Surrogate-model predictions

- α-quartz SiO2, Hf-on-Si substitution adjacent to one C atom in an interstitial position: surrogate HSE06 binding energy associated with Hf_Si(0) + C_i(0) → Hf_Si–C_i(0) 0.7 eV
- rhombohedral LaAlO3 in R-3c, C_i-Fe_i pair: ML-HSE06 binding energy (positive if they attract) (Fermi level at the valence band's top) -1.95 eV
- wurtzite GaN, Li-on-Ga substitution with a vacancy on the Ga sublattice as its nearest neighbour: ML-estimated HSE06 reaction energy gain for Li_Ga(-2) + v_Ga(-2) → Li_Ga–v_Ga(-4) -1.28 eV
- c-BN, substitutional Zn on the B site next to the La-on-B substitution: estimated HSE06 energy gain upon La_B(0) + Zn_B(0) → La_B–Zn_B(0) 1 eV
- HfO2 in Pca21, Sc on the Hf sublattice as a nearest neighbour of the Ta_Hf substitutional defect: estimated HSE06 binding energy (positive if they attract) (Sc_Hf(-1) + Ta_Hf(-4) → Sc_Hf–Ta_Hf(-5)) -0.42 eV
- hafnon, HfSiO4, complex of one As atom in place of a host O atom and La occupying one Hf site at nearest-neighbour separation: ML-predicted HSE06 binding energy of the neutral pair 2.74 eV
- crystalline InGaZnO4, with Ga and Zn ordered in rows, nearest-neighbour pair of a vacancy on the In sublattice and one Ba atom in place of a host Ga atom: estimated HSE06 stabilization energy of the pair in Ba_Ga(-1) + v_In(-3) → Ba_Ga–v_In(-4) -0.29 eV
- 2H-MoS2, single Lu atom replacing Mo next to one Nb atom in place of a host Mo atom: ML-HSE06 complex binding energy, Lu_Mo(-1) + Nb_Mo(-1) + h⁺ → Lu_Mo–Nb_Mo(-1) -0.14 eV